Machine-learning estimates, not calculations

wurtzite AlN [P63mc], Ag on Al's site next to Hf on Al's site by ML-DFT-HSE06 (remark: shallow levels aren't counted) => trap level Et − Ev (+/0) 0.73 eV
theta-Al2O3 [C2/m], Br on O's site next to N on O's site by surrogate DFT-HSE06 (remark: shallow levels aren't counted) => trap level Et − Ev (2+/+) 1.2 eV
baddeleyite (zirconia), Al_Zr-W_Zr by ML-DFT-HSE06 (remark: shallow levels aren't counted) => acceptor ionization energy (0/−) 3.8 eV
4H-silicon carbide [P63mc, #186], Sn_C-C_i by ML-estimated DFT-HSE06 (remark: shallow levels aren't counted) => acceptor ionization energy (0/−) 2.67 eV
C [Fd-3m], Ti on C's site next to interstitial Co by surrogate DFT-HSE06 (remark: shallow levels aren't counted) => acceptor ionization energy (0/−) 4.47 eV
2H-MoS2 [P63/mmc], B on Mo's site next to Ba on Mo's site by surrogate DFT-HSE06 (remark: shallow levels aren't counted) => trap level Et − Ev (2−/3−) 1.25 eV
zinc-blende GeSi, Be_i-F_i, an ordered alloy by ML-predicted DFT-HSE06 (remark: shallow levels aren't counted) => trap level Et − Ev (+/−) 0.78 eV
ferroelectric orthorhombic hafnium oxide, B_Hf-Cr_i by ML-predicted DFT-HSE06 (remark: shallow levels aren't counted) => trap level Et − Ev (4+/3+) 0.3 eV
h-BN [P63/mmc], Cu on B's site next to a vacancy of B by ML-DFT-HSE06 (remark: shallow levels aren't counted) => trap level Et − Ev (−/2−) 3.07 eV
HfZrO4 [Pc], W on Zr's site next to Y on Hf's site, an ordered alloy by surrogate DFT-HSE06 (remark: shallow levels aren't counted) => trap level Et − Ev (2−/4−) 5.17 eV
2H-tungsten disulfide [P63/mmc, #194], Ag_W-Zr_W by surrogate DFT-HSE06 (remark: shallow levels aren't counted) => acceptor ionization energy (0/−) 0.08 eV
wurtzite GaN [P63mc], vacancy of Ga next to interstitial Cr by ML-estimated DFT-HSE06 (remark: shallow levels aren't counted) => trap level Et − Ev (−/2−) 3.12 eV
c-silicon, C substitutional neighboring a vanadium interstitial by ML-DFT-HSE06 (remark: shallow levels aren't counted) => trap level Et − Ev (+/0) 0.79 eV
beta-Si3N4 [P63/m], As on N's site next to Ti on Si's site by surrogate DFT-HSE06 (remark: shallow levels aren't counted) => acceptor ionization energy (0/−) 3.64 eV
antiferrodistortive strontium titanate, Li_Sr-Re_Sr by ML-estimated DFT-HSE06 (remark: shallow levels aren't counted) => trap level Et − Ev (2+/+) 1.88 eV
ZnTe (zinc telluride) [F-43m, #216], Al_Zn-V_Zn by ML-estimated DFT-HSE06 (remark: shallow levels aren't counted) => acceptor ionization energy (0/−) 0.21 eV